# A fitted model's guesses for known or invented materials

[ML-r²SCAN] P4Sb14Si7Sr3Zn9 [P2_1, #4]: static dielectric constant = 19.2
[ML-r²SCAN+U and HSE06] BaCoCuEuO5 [P4mm, #99]: static dielectric constant = 17.1
[ML-r²SCAN] C12H20N2O2 [C2/c, #15]: static dielectric constant = 3.65
[ML-r²SCAN] CGeLa2N2O4 [P2_1/c, #14]: static dielectric constant = 14.8
[ML-r²SCAN+U and HSE06] Dy3VN5(NH)3 [R32]: static dielectric constant = 18.1
[ML-r²SCAN and r²SCAN+rVV10] CuHfRbSe3 [P2_1/m, #11]: static dielectric constant = 15.8
[ML-r²SCAN and HSE06] BaHgO12Si5 [P4/ncc, #130]: static dielectric constant = 6.8
[ML-r²SCAN] Ba2Cu4O8PbZr [P1, #1]: static dielectric constant = 18.9
[ML-r²SCANh] YW2O6 [C2/m]: static dielectric constant = 17.6
[ML-r²SCAN] Cs3Ag5Sn6Te8Se2 [P1]: static dielectric constant = 25.6
[ML-HSE06] chromium(III) tantalate [C2/m, #12]: static dielectric constant = 12.1
[ML-r²SCAN+U and HSE06] CdMn2O6W [R3, #146]: static dielectric constant = 23.8
[ML-PBE0] Al2B6BaHfLu2O18 [P2_1/c, #14]: static dielectric constant = 10.5
[ML-r²SCAN+U] LiCoO2 [R-3m]: static dielectric constant = 11.6
[ML-r²SCAN+U+rVV10 and HSE06] Cl2GeMnO2 [Pmmn, #59]: static dielectric constant = 8.6
[ML-r²SCAN0] sodium lutetium tetrafluoride [I4_1/a, #88]: static dielectric constant = 8.4